Surrogate-model predictions

- monoclinic HfO2 in P21/c, #14, (N_i + Be_Hf) complex: estimated HSE06 (remark: shallow levels aren't counted) trap level E_t − E_v (0/-) 2.88 eV
- 4H-SiC in P63mc, #186, carbon-vacancy-assisted migration of carbon-site sulfur, q=0: estimated r2SCAN migration barrier 4.03 eV